Machine-learning estimates for possibly hypothetical materials

Within ML-r²SCAN, Ta5ReTi2 (P-4m2) is found to have a compression modulus of 195 GPa.
MgAg on BeTe(110) was studied in ML-r²SCAN, where its interfacial energy γ equals 0.1 J/m2.
BaCaSi (Pnma) was studied in ML-HSE06 with spin-orbit coupling, where its estimated VBM–CBM gap equals 0.6 eV.
The Si–Zr exchange defect in wadeite-type O₉Rb₂Si₃Zr (charge: 0) was studied in ML-r²SCAN, where its energy cost of swapping two nearby atoms equals 2.8 eV.
B₂FeTi₂(1 3 1) (Cmmm) was studied in ML-RPBE, where its energy of adsorption of CO (GGA-RPBE) equals -2.3 eV.
A Clᵢ center in ordered Cd₀.₅Zn₀.₅Te (I4̄2d) (at the chemical potential limit most favorable to the defect) was studied in ML-r2SCAN+rVV10 with HSE06 band edges (remark: further charges may be stable), where its ΔH_f (E_F = E_VBM + E_g/2) equals 1.9 eV.
Pd₂Y₃(112̄0) (R3̄) was studied in ML-r²SCAN, where its E_vac − E_F equals 3.0 eV.
N₄W₃Zr (Pm3̄m) was studied in ML-r²SCAN, where its shear modulus of elasticity equals 84 GPa.
A v_{Al} (q = 0) center in Al₂₃Au₄₂Ba₃Ca₇ (P4/nmm) (aluminum-rich environment) was studied in ML-r²SCAN, where its formation energy E_f equals 1.1 eV.
Within ML-r²SCAN, Tl in Al at 700 K is found to have a ΔG_seg (bulk → GB) of -0.7 eV.
amorphous Ta₁₆.₁La₆.₆Y₆.₂Hf₃.₉O₆₇.₂ was studied in ML-r2SCAN+rVV10 (remark: a learned potential made the glass), where its density ρ equals 7.4 g/cm^3.
Within an ML model of the study of adsorption in HSE06+D4 (starting from r2SCAN's structures), the (001) surface of Li2CaSn4 (I4/mmm) is found to have an adsorption energy E_ads of CO calculated using HSE06 with the D4 dispersion correction of -0.5 eV.